Machine-learning estimates

[ML-r2SCAN+rVV10 with HSE06 band edges] C2/m NbTe2(10-1)/Fm-3m CrN(100) (remark: this method failed a lab check): Ec − EF at the interface = 0.81 eV
[ML-r2SCAN+rVV10 with HSE06 band edges] Ccce AuSn4(010)/Ia-3 Y2O3(110) (remark: this method failed a lab check): Ec − EF at the interface = 2.01 eV